Surrogate-model predictions

Formula & Method & Remark & Result \\
\hline
Ca(001) on LaPO4(010) (monazite structure) & estimated r2SCAN+rVV10 & this method failed a lab check: a work of adhesion's change between two substrates & work of separation (WoS) 0.7 J m⁻² \\
CsCl-type LiTl(100) deposited on cubic Y2Ti2O7(100) & estimated r2SCAN+rVV10 & this method failed a lab check: work of separation & work of interfacial separation 1.4 J m⁻² \\
TaN(10-10) [P-6m2] deposited on rock-salt HgPo(100) & estimated r2SCAN+rVV10 & - & work of interfacial separation 0.7 J m⁻² \\
B-terminated rhenium diboride-type ReB2(0001)–Ga(010) interface & estimated r2SCAN+rVV10 & this method has passed no lab check, and failed one on pairs that react & work of separation (WoS) 1.7 J m⁻² \\
cubic VN(100) deposited on cubic TiIr3(100) & estimated r2SCAN+rVV10 & - & work of interfacial separation 3.2 J m⁻² \\
Ta-terminated TaN(10−11) (tungsten carbide type)–Pt3Sn(111) interface & estimated r2SCAN+rVV10 & this method has passed no lab check, and failed one on pairs that react & work of separation (WoS) 4.3 J m⁻² \\
fcc Cu(100) deposited on phase III KNO3(11-20) & estimated r2SCAN+rVV10 & this method failed a lab check: work of separation & work of interfacial separation 0.6 J m⁻² \\
FeB-type HfSi(210)–Ga(010) interface & estimated r2SCAN+rVV10 & this method has passed no lab check, and failed one on pairs that react & work of separation (WoS) 2.1 J m⁻² \\
I41/a SrZnF4(001) on P4/nmm CaHI(001) & estimated r2SCAN+rVV10 & - & work of interfacial separation 0.4 J m⁻² \\
Ibam Ti6Ge5(011) on Fm-3m KH(110) & estimated r2SCAN+rVV10 & this method failed a lab check: work of separation & work of interfacial separation 1.2 J m⁻² \\
Au(111) on YSi(111) (CrB structure) & estimated r2SCAN+rVV10 & this method has passed no lab check, and failed one on pairs that react & work of separation (WoS) 2.2 J m⁻² \\
P63/mmc Na3As(0001) on P-3m1 CaCd2As2(10-11) & estimated r2SCAN+rVV10 & - & work of interfacial separation 0.7 J m⁻² \\
cubic ZrRh3(100) deposited on trigonal CaMg2Sb2(0001) & estimated r2SCAN+rVV10 & this method failed a lab check: work of separation & work of interfacial separation 2.5 J m⁻² \\
R-3 Mo3Te4(10-11) on P42/mnm IrO2(110) & estimated r2SCAN+rVV10 & - & work of interfacial separation 1.1 J m⁻² \\
cubic Sc3InN(110) deposited on cubic Co2MnSi(110) & estimated r2SCAN+rVV10 & - & work of interfacial separation 2.6 J m⁻² \\
marcasite-type NiSb2(101) deposited on cubic YP(100) & estimated r2SCAN+rVV10 & - & work of interfacial separation 0.8 J m⁻² \\
fcc Ac(111) deposited on rhombohedral As(0001) & estimated r2SCAN+rVV10 & - & work of interfacial separation 1.6 J m⁻² \\
Pm-3m ScAl3(110) on P42/mnm Ti2N(111) & estimated r2SCAN+rVV10 & - & work of interfacial separation 2.8 J m⁻² \\
rock-salt InTe(111) deposited on hexagonal Cd(0001) & estimated r2SCAN+rVV10 & - & work of interfacial separation 0.8 J m⁻² \\
L10 NbIr(101) deposited on rhombohedral Sb2Te2Se(0001) & estimated r2SCAN+rVV10 & this method failed a lab check: work of separation & work of interfacial separation 1.3 J m⁻² \\
rhombohedral Ni3Se2(01-12) deposited on tetragonal W5Si3(110) & estimated r2SCAN+rVV10 & - & work of interfacial separation 2.4 J m⁻² \\
orthorhombic NiGe(001) deposited on monoclinic TaSb2(001) & estimated r2SCAN+rVV10 & - & work of interfacial separation 2.6 J m⁻² \\
tetragonal Ta2Ni(110) deposited on cubic PbSe(111) & estimated r2SCAN+rVV10 & this method failed a lab check: work of separation & work of interfacial separation 3 J m⁻² \\
cubic LaZn(110) deposited on orthorhombic CuTe(001) & estimated r2SCAN+rVV10 & - & work of interfacial separation 1.4 J m⁻² \\